# Estimates from a network trained on simulations for real and hypothetical materials

When a (102)-oriented Zn₂GeSiAs₄ surface [I4̄] is calculated with ML-r²SCAN+rVV10, the surface energy is 0.90 J/m². We ran ML-DFT-r2SCAN on a (110)-oriented Tm₄AgZn₃ surface [P4/mmm] and found that its surface energy is 1.26 J/m². When a (022̄1)-oriented Ba₂ScAsO₆ surface [R3] is calculated with ML-DFT-r2SCAN, the surface energy is 0.96 J/m². We ran ML-DFT-r2SCAN on a (001)-oriented Th₂C₂Te surface [C2/c] and found that its surface energy is 0.85 J/m². When a (102)-oriented Y₄Lu₆Mg₃ScIn₂ surface [P4/mmm] is calculated with ML-DFT-r2SCAN, the surface energy is 1.16 J/m². We ran ML-DFT-r2SCAN on a (001)-oriented MnSbCl₅ surface [C2/m] and found that its surface energy is 0.04 J/m². When a (101)-oriented KLi₂TaSeS₃ surface [Pmn2₁] is calculated with ML-r²SCAN+rVV10, the surface energy is 0.32 J/m². When the (102) surface of Ca2NiPtN [P4/mmm] is calculated with ML-DFT-r2SCAN, the surface energy is 1.10 J/m². When a (010)-oriented Ta₂NbB₂ surface [Cmmm] is calculated with ML-DFT (LDA), the surface energy is 3.64 J/m². We ran ML-DFT-PBEsol on a (213)-oriented Y₂ScPt₇P₃ surface [I4̄m2] and found that its surface energy is 1.56 J/m². We ran ML-DFT-r2SCAN on a (101̄)-oriented Se₃W surface [P2₁/m] and found that its surface energy is 0.08 J/m². When a (113)-oriented Ta₆Zn₁₄Mo₃Pt₆ surface [P4/mmm] is calculated with ML-DFT-r2SCAN, the surface energy is 1.93 J/m². We ran ML-DFT-r2SCAN on a (101̄1)-oriented strontium orthoarsenate surface [R3̄m] and found that its surface energy is 0.77 J/m². When a (001)-oriented lutetium stannate surface [C2/m] is calculated with ML-DFT-r2SCAN, the surface energy is 1.14 J/m². We ran ML-DFT-r2SCAN on a (201)-oriented AgHg₄As₃ surface [Pa3̄] and found that its surface energy is 0.31 J/m². We ran ML-DFT-r2SCAN on the (101) surface of RbAl2Mg [Pmna] and found that its surface energy is 0.39 J/m².